Task: estimate the ML-DFT (r2SCAN) result for Ca4NiGa (P4/mmm).
Answer: vl 4.40 km/s

Q: What does ML-DFT (r2SCAN) give for TiMnTe4 (F-43m)?
A: The bulk/shear modulus ratio is 2.41.

Q: What does ML-r²SCAN+rVV10 with HSE06 band edges give for the Ga2AsP(001) [P-4m2] [zincblende (100)]/ScAlN2(010) [Pmc21] [wurtzite (10-10)] interface?
A: The CBO (Ga2AsP relative to ScAlN2) is -0.72 eV.

Task: estimate the ML-hybrid DFT (HSE06) result for LaBi3O6 (C2/c).
Answer: predicted energy gap including spin-orbit interaction 3.20 eV

Task: estimate the ML-r²SCAN, of the electrons alone, at long wavelengths result for Bi4Se5S (Cm).
Answer: refractive index 4.00

Q: What does ML-r²SCAN+U+rVV10 give for Mn6Co2MoP4PtO23 (R3)?
A: The ρ is 4.86 g/cm3.

Q: What does ML-DFT (r2SCAN) give for KZrTi2Co4Bi4 (P3)?
A: The mean atomic volume is 22.3 A^3/atom.

Q: What does ML-r²SCAN+SOC give for Cd3SeTe2 (Fdd2)?
A: The SOC-induced conduction-band spin splitting is 0.0 meV.